ML estimates for known or invented materials (not calculations)

Compound & Symmetry & System & Method & Remark & Result \\
\hline
CdZn3Se4 & I-42m & at 300 K & ML-r²SCAN & - & c-axis lattice thermal conductivity 7.5 W/m·K \\
Fe12Cu2Al37 & Cm, monoclinic & - & ML-r²SCAN & - & density of states at the Fermi level 0.258 per eV per atom \\
SrMn4F12 & Im-3m, cubic & - & ML-r2SCAN+U+rVV10 & - & predicted E_gap with SO coupling 0.03 eV \\
Ti4Mn20Al6Si5Ni5 & I4/mmm & - & ML-r²SCAN & - & visible transmittance T_vis at a film thickness of 10 nm 21.6 % \\
Cs2EuV4O12 & P4/mmm & - & ML-r²SCAN & - & best-axis ρλ 140 ×10⁻¹⁶ Ω m² \\
TaSbO5 & C2/c, monoclinic & - & ML-r2SCAN + spin-orbit coupling & - & band gap Eg including spin-orbit coupling (r2SCAN) 3.24 eV \\
SrCuAu & P-6m2, hexagonal & - & ML-r²SCAN & - & imaginary part of the dielectric constant due to interband transitions at 1 eV 9.5 \\
Lu(0001) [P63/mmc] with a Hf5Si3(10-10) [P63/mcm] overlayer, lattice match 2 & - & - & ML-r2SCAN+rVV10 & - & work function difference (Hf5Si3 minus Lu) 0.46 eV \\
MgPt3Ga2 & P6/mmm & - & ML-r²SCAN & - & imaginary part of the dielectric constant due to interband transitions at 5 eV 5.85 \\
Mo2Mn3Mg & P63/mmc, hexagonal & - & ML-r²SCAN & probably metallic, and in good metals electrons carry most of the heat & minimum lattice thermal conductivity κ_min 1.13 W/m·K \\
gadolinium oxyselenide & P-3m1, trigonal & at T = 300 K & ML-r²SCAN & - & c-axis lattice thermal conductivity 10.5 W/m·K \\
HfNbONS2 & P21, monoclinic & - & ML-HSE & - & optical anisotropy Δn 0.165 \\
Li2La2NiPt3O8 & Pmm2, orthorhombic & - & ML-r²SCAN & - & Young's modulus 143 GPa \\
potassium bromate & R3m, rhombohedral & - & ML-r²SCAN & - & Young's modulus 32.2 GPa \\
Rh7PdZn6Te & P3m1 & - & ML-r²SCAN & - & abs. cross section per particle volume (small sphere in water, 700–1350 nm) 5.28 μm²/μm³ \\
Fr3ZnIn2F21 (11-1) surface & Cm, monoclinic & from the bulk band edges & ML-HSE & - & electron affinity 6.35 eV \\